Machine-learning estimates, not calculations

P-4m2 InGaP2(100) [zincblende (110)] on R-3m CaCN2(11-20); ML-r2SCAN+rVV10; work per unit area to separate the interface into two free surfaces: 0.9 J/m²
TaO₂ (110)/Mg (0001) interface; ML-r2SCAN+rVV10; work per unit area to separate the interface into two free surfaces: 1.91 J/m²
Hf₂Ge (112)/rhombohedral Al₂O₃ (011̄2) interface; ML-r2SCAN+rVV10 (remark: this method failed a lab check: work of separation); work per unit area to separate the interface into two free surfaces: 1.99 J/m²
Ni₃Ge (111)/YbPd (111) interface; ML-r2SCAN+rVV10; work per unit area to separate the interface into two free surfaces: 3.05 J/m²
Pnma SrSnO3(001) on P-4m2 Ga2AsP(100) [zincblende (110)]; ML-r2SCAN+rVV10; work per unit area to separate the interface into two free surfaces: 1.48 J/m²
TmTl (110)/MgMoN₂ (101̄0) interface; ML-r2SCAN+rVV10 (remark: this method failed a lab check: work of separation); work per unit area to separate the interface into two free surfaces: 1.96 J/m²
I4/mmm In(101) on P-3m1 Mg3Sb2(01-11); ML-r2SCAN+rVV10 (remark: this method failed a lab check: work of separation); work per unit area to separate the interface into two free surfaces: 0.65 J/m²
CuAu (110)/Nb₅N₆ (101̄2) interface; ML-r2SCAN+rVV10; work per unit area to separate the interface into two free surfaces: 2.07 J/m²
NbPd₃ (101)/SbI₃ (011̄2) interface; ML-r2SCAN+rVV10 (remark: this method failed a lab check: work of separation); work per unit area to separate the interface into two free surfaces: 2.45 J/m²
P21/m TaSe3(001) on C2/m Pt3Si(11-1); ML-r2SCAN+rVV10; work per unit area to separate the interface into two free surfaces: 1.32 J/m²
AuSn (0001)/Sc₂C (0001) interface; ML-r2SCAN+rVV10; work per unit area to separate the interface into two free surfaces: 2.82 J/m²
TiB (101)/TbVO₄ (110) interface; ML-r2SCAN+rVV10 (remark: this method failed a lab check: work of separation); work per unit area to separate the interface into two free surfaces: 2.66 J/m²
P-3m1 NiTe2(0001) on F-43m ThNiSn(100); ML-r2SCAN+rVV10 (remark: this method failed a lab check: work of separation); work per unit area to separate the interface into two free surfaces: 1.44 J/m²
Cu (001)/Ni₂B (101) interface; ML-r2SCAN+rVV10 (remark: this method has passed no lab check, and failed one on pairs that react); reversible work per unit area to separate the interface into two free surfaces: 3.87 J/m²
CaCd₂P₂ (101̄1)/MgSiAs₂ (001) interface; ML-r2SCAN+rVV10; work per unit area to separate the interface into two free surfaces: 0.66 J/m²
NdMg₂ (111)/hexagonal GaN (101̄0) interface; ML-r2SCAN+rVV10 (remark: this method failed a lab check: work of separation); work per unit area to separate the interface into two free surfaces: 2.71 J/m²
MgBr₂ (0001)/MgPSe₃ (0001) interface; ML-r2SCAN+rVV10; work per unit area to separate the interface into two free surfaces: 0.23 J/m²
cubic TaN (100)/SrSn (010) interface; ML-r2SCAN+rVV10; work per unit area to separate the interface into two free surfaces: 0.84 J/m²
Fm-3m Ni(110) on Fm-3m AgBr(110); ML-r2SCAN+rVV10 (remark: this method failed a lab check: work of separation); work per unit area to separate the interface into two free surfaces: 1.63 J/m²
Y (0001)/VN (110) interface; ML-r2SCAN+rVV10 (remark: this method has passed no lab check, and failed one on pairs that react); reversible work per unit area to separate the interface into two free surfaces: 3.84 J/m²
Fm-3m HoN(100) on R-3c RhF3(10-14); ML-r2SCAN+rVV10; work per unit area to separate the interface into two free surfaces: 2.78 J/m²
Pd₇Se₄ (010)/LaZn₅ (101̄0) interface; ML-r2SCAN+rVV10; work per unit area to separate the interface into two free surfaces: 3.02 J/m²
MoC (101̄0)/cubic NbN (100) interface; ML-r2SCAN+rVV10; work per unit area to separate the interface into two free surfaces: 3.98 J/m²
InTe (111)/K₂PdCl₆ (111) interface; ML-r2SCAN+rVV10 (remark: this method failed a lab check: work of separation); work per unit area to separate the interface into two free surfaces: 0.69 J/m²
I4/mmm Na2HgO2(001) on Pa-3 PtAs2(110); ML-r2SCAN+rVV10; work per unit area to separate the interface into two free surfaces: 0.45 J/m²
YPt₂ (110)/NiGe (101) interface; ML-r2SCAN+rVV10; work per unit area to separate the interface into two free surfaces: 3.19 J/m²
TiSb₂ (101)/Al (111) interface; ML-r2SCAN+rVV10; work per unit area to separate the interface into two free surfaces: 1.53 J/m²
MoP (101̄1)/YGe₃ (010) interface; ML-r2SCAN+rVV10; work per unit area to separate the interface into two free surfaces: 2.74 J/m²
Ca (001)/SrO (001) interface; ML-r2SCAN+rVV10 (remark: this method failed a lab check: a work of adhesion's change between two substrates); reversible work per unit area to separate the interface into two free surfaces: 0.6 J/m²
SnO (001)/BiI₃ (0001) interface; ML-r2SCAN+rVV10; work per unit area to separate the interface into two free surfaces: 0.23 J/m²
Ti₃AlN (100)/AlTi₄N₃ (0001) interface; ML-r2SCAN+rVV10; work per unit area to separate the interface into two free surfaces: 3.79 J/m²
cubic TaN (100)/YAg (100) interface; ML-r2SCAN+rVV10; work per unit area to separate the interface into two free surfaces: 3.05 J/m²